Machine-learning estimates, not calculations

Calculations on the first-neighbour pair formed by Ge occupying one Si site and a single S atom replacing N in β-Si3N4 with ML-predicted HSE06 yield a binding energy (positive if they attract) (Ge_Si(0) + S_N(+1) → Ge_Si–S_N(+1)) of 0.13 eV.
Calculations on the first-neighbour pair formed by the Nb_Al substitutional defect and Sr on the Al sublattice in α-Al2O3 with ML-predicted HSE06 yield a Fermi-level-dependent binding energy at the conduction band's bottom of -0.34 eV.
Calculations on a complex of As substituting for O and a Cu_i interstitial in orthorhombic Si2N2O with estimated HSE06 yield a neutral complex dissociation energy of 3.92 eV.
With ML-estimated HSE06, we obtain for a complex of Li at a site normally held by Zn and substitutional Fe on the Ga site at nearest-neighbour separation in InGaZnO4 [P2/m] (an ordered alloy) a complex binding energy for total charge -1 of 0.04 eV.
With ML-estimated HSE06, we obtain for Te occupying one O site next to In at a site normally held by Mg in MgO [Fm-3m] a neutral complex dissociation energy of 0.35 eV.
Calculations on In occupying one Sn site in the first coordination shell of Ti substituting for Sn in tetragonal rutile SnO2 with ML-predicted HSE06 yield a pair binding energy at total charge -1 of 0.15 eV.
Calculations on a nearest-neighbor pair of interstitial Li and substitutional Nb on the Ga sublattice in monoclinic Ga2O3 with ML-estimated HSE06 yield a binding energy, neutral complex from neutral partners of 0.1 eV.
With surrogate HSE06, we obtain for an arsenic atom occupying a nitrogen site paired with yttrium on the gallium site in wurtzite GaN a binding energy (positive if they attract) (As_N(0) + Y_Ga(0) → As_N–Y_Ga(0)) of -0.37 eV.
With surrogate HSE06, we obtain for Be on Al's site next to In on La's site in rhombohedral LaAlO3 a binding energy (positive if they attract) (Be_Al(-1) + In_La(0) → Be_Al–In_La(-1)) of 0.11 eV.
Calculations on a complex of F on the C site and a Si atom at an interstitial site in 4H-SiC with ML-predicted HSE06 yield a binding energy for all-neutral constituents of 4.77 eV.
With ML-predicted HSE06, we obtain for the Ga_O-Na_In pair in bixbyite In2O3 a neutral binding energy of 5.26 eV.
Calculations on S on Si's site next to interstitial Cr in diamond cubic Si with ML-HSE06 yield a binding energy (attraction positive) for S_Si(+1) + Cr_i(+1) → S_Si–Cr_i(+2) of 0.43 eV.
Calculations on Ag at a site normally held by Ge as a nearest neighbour of H at an interstitial site in diamond-cubic Ge [Fd-3m] with ML-estimated HSE06 yield a binding energy (positive if they attract) (Fermi level at the valence band's top) of 0.86 eV.
Calculations on a complex of the Fe interstitial and S substituting for O at nearest-neighbour separation in wurtzite BeO [P63mc] with estimated HSE06 yield a fixed-charge binding energy (q = +3) of 0.76 eV.
Calculations on Nb on the Zr site next to an extra, interstitial F atom in zircon (ZrSiO4) with ML-HSE06 yield a binding energy for Nb_Zr(-1) + F_i(-1) → Nb_Zr–F_i(-2) of -0.08 eV.
With ML-estimated HSE06, we obtain for silver substituting for zinc paired with a P_Zn substitution in wurtzite ZnO a binding energy (positive if they attract) (Fermi level at the valence band's top) of 0.22 eV.